Machine-learning estimates, not calculations

We ran ML-predicted r²SCAN+rVV10 on Pnma FeB(110) on Fm-3m Cs2SnCl6(110) (remark: this method failed a lab check: work of separation) and found that its work of separation is 0.41 J m-2.
We ran ML-predicted r²SCAN+rVV10 on Ag(001) on Ti-ended Ti2AlC(0001) (211 MAX structure) (remark: this method has passed no lab check, and failed one on pairs that react) and found that its work of separation is 3.36 J m-2.